Compound & Symmetry & Method & Abbe number \\
\hline
CuH3O7SeTb & C2/m & ML-r2SCAN shifted to the HSE06 gap & 54.9 \\
Na4Ac3BiS8 & R-3m & ML-r2SCAN+rVV10 shifted to the HSE06 gap & 12.8 \\